Machine-learning estimates, not calculations

ML-predicted DFT-HSE06 run on alpha-quartz SiO2 (P3221), Zr on Si's site next to interstitial N finished: binding energy (positive if they attract) (between neutral defects) = 0.42 eV
ML-estimated DFT-HSE06 run on β-silicon nitride, Mg–Sr defect pair (MgSi–SrSi) finished: binding energy (positive if they attract) (Mg_Si(-1) + Sr_Si(+1) → Mg_Si–Sr_Si(0)) = 1.8 eV